Surrogate-model predictions

Formula  Space group  Case  Theory  Remark  Result
2H-MoS2  P63/mmc  nearest-neighbor pair of a H interstitial and Si in place of one Mo atom  ML-estimated HSE06  -  binding energy in the neutral charge state 1.74 eV
fluorite CaF2  -  C on F's site next to N on F's site  surrogate HSE06  -  complex binding energy for total charge +1 5.54 eV
monoclinic HfO2  -  B interstitial in charge state -1  ML-HSE06  -  energy barrier for diffusion (excluding formation) 2.01 eV
YOF  R-3m  Mn on interstitial sites, q = 0, rhombohedral  estimated HSE06  -  migration enthalpy 1.85 eV
ZrO2  -  Ru_i^+2, tetragonal  estimated HSE06  -  migration barrier 2.73 eV
β-Si3N4  -  B_Si substitutional defect as a nearest neighbour of substitutional Te on the N site  surrogate HSE06  -  Fermi-level-dependent binding energy at the conduction band's bottom 0.59 eV
anatase TiO2  -  +2 state of the Hf interstitial  surrogate r2SCAN  -  migration barrier 1.73 eV
bulk hexagonal BN  -  Ge_B-Se_N complex  ML-estimated HSE06  shallow levels aren't counted  transition level for +2/+1 relative to the VBM 1.56 eV